These calculated values have been blurred a little, so none is exact.

The binding energy (positive if they attract) (between neutral defects) obtained with approximate HSE06 for the Al–Y complex (Al$_{\mathrm{Zr}}$–Y$_{\mathrm{Zr}}$) in monoclinic ZrO$_{2}$ (P2$_{1}$/c, monoclinic) (remark: the host may rearrange around Al_Zr–Y_Zr(0)) is 1.76 eV.
For a system consisting of the In–H complex (In$_{\mathrm{Ga}}$–H$_{\mathrm{i}}$) in GaAs, the approximate HSE06 binding energy (positive if they attract) (between neutral defects) is 0.12 eV.
For reference, the approximate HSE06 binding energy (positive if they attract) (between neutral defects) for B on Ga's site next to B on Ga's site in wurtzite GaN (P63mc) is about 0.0 eV.
Applied to Sb on Si's site next to Se on Si's site in diamond cubic Si (Fd-3m), approximate HSE06 gives the binding energy (positive if they attract) (between neutral defects) as 1.27 eV.
